Estimates from a network trained on simulations for possibly hypothetical materials.

With ML-r2SCAN+rVV10, we obtain for a (101̄)-oriented surface of Ti₂CrIrP₂ (P2₁/m, No. 11) a work function of 4.05 eV.
Calculations on a phosphorus interstitial in Ca₃SbP (Pm3̄m, No. 221) with ML-hybrid DFT (HSE06) (remark: further charges may be stable) yield a transition level above valence band (+1/0) of 0.27 eV.
With ML-r2SCAN, from the Fermi surface, we obtain for NTi₂ (I4/mmm, No. 139) a mean plasma frequency of 3.85 eV.
With ML-DFT (r2SCAN), we obtain for Y₂MnGe₂ (C2/m, No. 12) a phonon-limited resistivity at 300 K of 122 μΩ cm.
With ML-HSE06+D3, we obtain for CdI2 (P42/nmc) an estimated band gap of 3.10 eV.
With ML-r2SCAN+U+rVV10, we obtain for LuCuCo₂O₄ (P3̄m1, No. 164) an estimated band gap of 2.08 eV.
With ML-DFT (r2SCAN), we obtain for Ca₁₀Br₆Cl₄O₅ (P2₁/m, No. 11) an electron effective mass of 0.56 electron masses.
With ML-DFT (r2SCAN), we obtain for amorphous SiO2/HfO2 with an oxide layer of Be (remark: a learned potential made the glass; this method failed a lab check; the HfO2 is largely crystalline) a threshold shift of 0.054 V.
With ML-DFT (r2SCAN), we obtain for amorphous aluminum yttrium oxynitride (Y/(Al+Y) = 0.16, N/(N+O) = 0.3) (remark: a learned potential made the glass) a static dielectric constant of 10.9.
Calculations on Hf₈MgZr₇Pd₇W (I4mm, No. 107) with ML-DFT (r2SCAN) yield a formation energy of -0.44 eV per atom.
With ML-r2SCAN+rVV10, we obtain for (H3S)Fe(H5S2)F5·2H2O (Pc) an electron effective mass of 41 electron masses.
With ML-DFT (r2SCAN), we obtain for Sr₂Ca₂PdPtO₈ (Cmcm, No. 63) a bulk modulus of 131 GPa.